{"formula": "CdCaS2", "sg": "I-42d", "case": "(102) face", "xc": "ML-r²SCAN+rVV10", "ionization potential [eV]": 5.72}
{"formula": "Li4RaAs2", "sg": "Pmc21", "case": "(010) face", "xc": "ML-DFT (r2SCAN)", "ionization potential [eV]": 2.89}